# A fitted model's guesses

With ML-r²SCAN+rVV10, we obtain for Nb2BeRb4Te8 [P-1, no. 2] a m_h* of 1.39 m_0.

With ML-r²SCAN, we obtain for Na2PbCeS4 [P2/m] a m_h* of 1.01 m_0.

With ML-r²SCAN, we obtain for Al5ScLu2O12 [I41/acd, no. 142] a m_h* of 4.0 m_0.

Calculations on LiRbF6 [R-3] with ML-r²SCAN yield a m_h* of 9.9 m_0.

Calculations on SrEr2Te4 [Pnma] with ML-r²SCAN+rVV10 yield a m_h* of 0.50 m_0.

With ML-r²SCAN, we obtain for Y4N3F3 [I213, no. 199] a m_h* of 3.5 m_0.

With ML-r²SCAN, we obtain for rubidium tungstate [Pnma, no. 62] a m_h* of 9.5 m_0.

Calculations on Rb2BeO2 [P-1] with ML-r²SCAN+rVV10 yield a m_h* of 10.8 m_0.

Calculations on Cu2PO4F [C2/c, no. 15] with ML-r²SCAN yield a m_h* of 8.5 m_0.

With ML-r²SCAN+rVV10, we obtain for SnAs4Se7 [P-3m1] a m_h* of 0.38 m_0.

With ML-r²SCAN, we obtain for Ti2MgF6 [R3m, no. 160] a m_h* of 18.5 m_0.

With ML-r²SCAN, we obtain for Tb2SrSe4 [Pnma, no. 62] a m_h* of 0.74 m_0.